Surrogate-model predictions

- Ba₂ZnBi₂(010) (Ibam) covered by Mo₅Si₃(110) (I4/mcm): surrogate r2SCAN+rVV10 (remark: this method failed a lab check: work of separation) separation work 1.3 J/m²
- I41/amd Mo2N(100) on Pnma LaAsTe(001): surrogate r2SCAN+rVV10 (remark: this method failed a lab check: work of separation) separation work 1.8 J/m²